Estimates for ideal, clean interfaces

ML-estimated r²SCAN+rVV10 gives cubic GeTe(111) with a Pt3Ge2(001) overlayer (remark: this method failed a lab check: work of separation) an ideal work of separation of 1.04 J/m^2.

ML-estimated r²SCAN+rVV10 gives ScTaO4(110) with a Sr3SiO(100) overlayer an ideal work of separation of 1.42 J/m^2.

ML-estimated r²SCAN+rVV10 gives CuAl2(110) with a FeNi3(110) overlayer an ideal work of separation of 4.19 J/m^2.

ML-estimated r²SCAN+rVV10 predicts that Pd(111) with a NbAu2(11-20) overlayer has an ideal work of separation of 4.04 J/m^2.

ML-estimated r²SCAN+rVV10 gives Pnma Co2Si(100) on I4/mmm Mn2Au(001) an ideal work of separation of 4.35 J/m^2.

ML-estimated r²SCAN+rVV10 gives Al(001) on SrMoO3(110) (remark: this method has passed no lab check, and failed one on pairs that react) an ideal work of separation of 1.96 J/m^2.

ML-estimated r²SCAN+rVV10 predicts that B6As(01-12) with a GaSb(110) overlayer has an ideal work of separation of 1.35 J/m^2.

ML-estimated r²SCAN+rVV10 predicts that SrSb2O6(11-20) with a fcc Co(100) overlayer (remark: this method failed a lab check: work of separation) has an ideal work of separation of 2.33 J/m^2.